ML estimates for possibly hypothetical materials.

ML-r²SCAN run on KYTi₂O₆ in C2/c, #15 (remark: without LO-TO splitting) finished: highest Γ-point phonon frequency = 856 1/cm
ML-r²SCAN run on crystalline NbTaC₂/a-Al₂O₃ gate stack, with 7 interfacial O atoms per nm² (remark: a learned potential made the glass; this method failed a lab check) finished: effective gate work function φm,eff = 4.53 eV
ML-r2SCAN+rVV10 run on a-Sc₀.₅₂Sn₀.₂₄Zn₀.₂₄O₁.₅ (remark: a learned potential made the glass) finished: elastic modulus (E) = 127 GPa
ML-r²SCAN run on (102̄) SbAlSe surface in P2₁/m, #11 finished: surface energy σ = 0.15 J m-2
ML-r2SCAN+rVV10 with HSE06 band edges run on Pnma SrSnO₃(010)/Fm3̄m Ar(100) finished: valence band offset (SrSnO₃ relative to Ar) = 4.60 eV
ML-r²SCAN run on LiMgCrMoO₆ in F4̄3m, #216 finished: static dielectric constant κ = 32.8
ML-r²SCAN run on a-Ti₀.₉₁La₀.₀₉Ox (remark: a learned potential made the glass) finished: static dielectric constant = 32.0
ML-r2SCAN+rVV10 run on RbAgZrSe3 in P21/m, (100) surface finished: surface energy σ = 0.41 J m-2
ML-r2SCAN+rVV10 with HSE06 band edges run on 1L-PtS₂ contacted by NbC(100) (remark: this method failed a lab check) finished: n-type barrier height = 0.70 eV
ML-r2SCAN+rVV10 with HSE06 band edges run on P6₃/mmc PdTe(0001) contact on Fm3̄m K₂SiF₆(111) (remark: this method failed a lab check) finished: n-type barrier height = 5.15 eV
ML-r²SCAN run on amorphous silicon scandium strontium oxynitride (Si₀.₇₂Sc₀.₁₆Sr₀.₁₂O₁.₆₄₃N₀.₁₀₅) (remark: a learned potential made the glass) finished: estimated electronic gap counting tail states = 3.90 eV
ML-r2SCAN+rVV10 run on Cs₂PtSe₂ in Immm, #71, 300 K finished: lattice thermal conductivity without isotope scattering = 2.41 W/mK
ML-r²SCAN run on amorphous Mg54Hf34Zr12 oxide (remark: a learned potential made the glass) finished: static dielectric constant = 15.9
ML-r²SCAN run on B₂MgZrO₆ in P6/mmm, #191 finished: bulk modulus B0 = 152 GPa
ML-PBEsol run on Li₄Mg₉Al₃Ga₂₄ in P4̄m2, #115 finished: E_form = -0.12 eV per atom
ML-r2SCAN+U run on Na₃LiBi₁₂As₈O₄₀ in Pc, #7, 300 K finished: lattice thermal conductivity without isotope scattering = 0.85 W/mK